Rough figures, taken from calculations and perturbed at random

formula; space group; case; method; remark; (+5/+3) CTL below the CBM [eV]
monoclinic HfO2; P21/c; C on O's site next to N on O's site; approximate HSE; "the host may rearrange around C_O–N_O(+5); a level of C_O–N_O may be missing"; 3.68